a-Ga25Te75 by an ML model of a learned potential -> density 5.4 g/cm³
interface of MgS1−xSex (x = 0.625) with HgxZn1−xSe (x = 0.3125), strained to InP (110) by ML-HSE06 with spin–orbit coupling (remark: this method failed a lab check) -> hole barrier from the first layer into the second -1.2 eV
AuBaHfSi2 (space group No. 119) by ML-r²SCAN -> bulk modulus 80 GPa
cubic TaC(100) deposited on D8m W5Si3(110) by ML-r2SCAN+rVV10 (remark: this method failed a lab check) -> work of separation 3.2 J/m²